The numbers that follow are not calculations or measurements: all are machine-learned estimates of what the specified method would give. Some random noise has been added.

In the ML-estimated r²SCAN+rVV10 description of an overlayer of La(111) on TiN(001) with N impurities at 9.5e14 cm⁻² at the buried interface (remark: this method has passed no lab check, and failed one on pairs that react), the work of separation is 0.8 J/m^2.
The ML-estimated r²SCAN+rVV10 work of separation (relaxed separated slabs minus the joined interface, per unit area, with the impurity on its preferred side) for Sn(100) on β-silicon nitride-structured Si₃N₄(0001) with N at a coverage of 0.31 ML where the two meet (remark: this method failed its lab check) is 0.7 J/m^2.
The ML-estimated r²SCAN+rVV10 number for the work of adhesion (energy per area to part the interface into relaxed surfaces, leaving the impurity where the energy is lower) of Au(001) on ReB₂(101̄0) with Mg at 13.9 atoms per nm² trapped beneath the film (remark: this method has passed no lab check, and failed one on pairs that react) is about 2.76 J/m^2.
The predicted relaxed film-substrate work of separation for an interface holding an amount of S equivalent to 0.44 ML between TiN(001) and TiB(210) (remark: this method has passed no lab check, and failed one on pairs that react), using ML-estimated r²SCAN+rVV10, is about 1.0 J/m^2.
If you need the relaxed work of separation (impurity left on the energetically preferred surface) for LiF(001) covered first with 6.9e14 atoms/cm² of B and then with Ru(0001) (remark: not checked against measurements), ML-estimated DFT-r2SCAN gives about 0.5 J/m^2.
For the Sb(0001)/CoSi(001) interface after the addition of 4.7e14 Mn atoms per square centimetre (remark: not checked against measurements), ML-estimated DFT-r2SCAN gives the relaxed film-substrate work of separation as about 1.9 J/m^2.
Result for the Cu(111)/Pd₂Si(101̄1) stack with 5.9e14 atoms/cm² of S between the layers (remark: not checked against measurements), ML-estimated DFT-r2SCAN level, relaxed work of separation (impurity left on the energetically preferred surface): 1.3 J/m^2.
Based on ML-estimated r²SCAN+rVV10, the film-substrate work of separation (including relaxation, with the impurity remaining on the surface where it is more stable) for YF₃(001) covered first with 0.83 ML of N and then with W(110) (remark: this method failed a lab check: a work of adhesion's change between two substrates) is estimated at 1.1 J/m^2.
As for the Os(0001)/VB(111) boundary decorated with Mg at a coverage of 1/3 ML (remark: this method has passed no lab check, and failed one on pairs that react), the relaxed separation energy per unit area with ML-estimated r²SCAN+rVV10 comes out at 2.60 J/m^2.
Evaluating the interfacial work of separation for Rh(111) on LiTaO₃(101̄0) with 1.1e15 atoms/cm² of N where the two meet (remark: not checked against measurements) with ML-estimated DFT-r2SCAN gives 0.15 J/m^2.
When the Al(001)/TaSi₂(112̄1) boundary decorated with B at 4.3 atoms per nm² (remark: not checked against measurements) is treated with ML-estimated DFT-r2SCAN, the relaxed adhesion energy (work per area to split the interface, minimized over which surface keeps the impurity) is about 2.1 J/m^2.
The short answer is that the ML-estimated r²SCAN+rVV10 work of separation (relaxed, with the impurity staying on whichever surface gives the lower energy) for a layer of Bi(0001) on a substrate of Sc-terminated ScB₂(0001) with an amount of S equivalent to 1.43 ML sandwiched between them (remark: this method has passed no lab check, and failed one on pairs that react) is 0.6 J/m^2.
The film-substrate work of separation (including relaxation, with the impurity remaining on the surface where it is more stable) that ML-estimated DFT-r2SCAN assigns to the Pb(001)/WSi₂(110) interface after the addition of Zr at a coverage of 1/4 ML (remark: not checked against measurements) is about 1.7 J/m^2.
For the Sb(0001)-on-PdCoO₂(011̄2) interface carrying an amount of H equivalent to 0.38 ML (remark: not checked against measurements), we find the ML-estimated DFT-r2SCAN relaxed work of separation (cost per unit area of detaching the film, with the impurity on the more favourable face) to be 0.4 J/m^2.
According to ML-estimated r²SCAN+rVV10, the impurity-modified work of separation for Ti-terminated Ti₂AlN(0001) covered first with O at an areal density of 13.1 nm^-2 and then with Ir(111) (remark: this method has passed no lab check, and failed one on pairs that react) equals 0.5 J/m^2.
